Compound  Symmetry  Method  Result
tetragonal Mg₂CuF₆(101) surface  P4₂/mnm  ML-DFT (r2SCAN)  γ_surf 0.8 J m-2
triclinic CNS₂F₅  P1̄  ML-DFT (r2SCAN)  ion-clamped dielectric constant (r²SCAN) 2.4